A fitted model's guesses for real and hypothetical materials (not calculations)

With ML-r2SCAN, we obtain for Ba3Mg7Ga4Si3P2 (P312, #149) a reflectance trough wavelength of 558 nm.

With ML-r2SCAN+rVV10, we obtain for KCuZrFS2 (Cmcm, #63) a reflectance trough wavelength of 552 nm.

With ML-r2SCAN, we obtain for ScWRh6 (P4/mmm) a reflectance trough wavelength of 518 nm.

Calculations on Sr2AlZn4Ga (C2, #5) with ML-r2SCAN yield a reflectance trough wavelength of 550 nm.

With ML-r2SCAN, we obtain for CaCo2SnSb (P4/nmm, #129) a reflectance trough wavelength of 446 nm.

Calculations on NiPdRhSe4 (Imma, #74) with ML-r2SCAN yield a reflectance trough wavelength of 553 nm.

With ML-r2SCAN, we obtain for TaNiPd2 (C2/m, #12) a reflectance trough wavelength of 555 nm.

With ML-r2SCAN+rVV10, we obtain for CsC4 (Pmma, #51) a reflectance trough wavelength of 454 nm.

Calculations on Cr3LaTe (P-6m2, #187) with ML-r2SCAN+rVV10 yield a reflectance trough wavelength of 516 nm.

With ML-r2SCAN, we obtain for Hf2S3 (R-3, #148) a reflectance trough wavelength of 503 nm.

Calculations on Tb3Al2Ga4Si6 (Cmme, #67) with ML-r2SCAN yield a reflectance trough wavelength of 465 nm.

With ML-r2SCAN+rVV10, we obtain for Pt2SnVSe6 (P21/m, #11) a reflectance trough wavelength of 550 nm.

Calculations on Cu4AgZn3 (P4/mmm, #123) with ML-r2SCAN yield a reflectance trough wavelength of 457 nm.

With ML-r2SCAN, we obtain for BaCuAl3 (Cmmm, #65) a reflectance trough wavelength of 511 nm.

Calculations on Zr3Ti3Fe4P6Pd4 (Pmmm, #47) with ML-r2SCAN yield a reflectance trough wavelength of 491 nm.

Calculations on Ta2Al2Co3Rh (Fm-3m, #225) with ML-r2SCAN yield a reflectance trough wavelength of 585 nm.

Calculations on La4NP2S (P2/m, #10) with ML-r2SCAN+rVV10 yield a reflectance trough wavelength of 528 nm.

Calculations on Y2NiCo6Si4 (R-3m) with ML-r2SCAN yield a reflectance trough wavelength of 449 nm.

With ML-r2SCAN, we obtain for Pt8Pb (P-31m) a reflectance trough wavelength of 483 nm.

Calculations on Mn2AlC (P63/mmc, #194) with ML-r2SCAN yield a reflectance trough wavelength of 482 nm.

Calculations on Pt2ZnSn (Pmmn) with ML-r2SCAN yield a reflectance trough wavelength of 464 nm.

Calculations on Zn4CoNi2Ag (Pbam, #55) with ML-r2SCAN yield a reflectance trough wavelength of 427 nm.

Calculations on PdPtCuAl (P21/m) with ML-r2SCAN yield a reflectance trough wavelength of 536 nm.

Calculations on Na3Au2In4 (C2/m, #12) with ML-r2SCAN yield a reflectance trough wavelength of 547 nm.